Estimated by a model fitted to DFT

| Formula | Case | Functional | Remark | Result |
|---|---|---|---|---|
| 4H-SiC | H_C + V_C complex [+1] | ML-predicted r2SCAN | - | energy barrier for diffusion (excluding formation) 2.57 eV |
| monoclinic HfO2 | single Be atom replacing Hf and an interstitial O atom on neighbouring sites | surrogate HSE06 | shallow levels aren't counted | -1/-2 ionization level above the VBM 1.97 eV |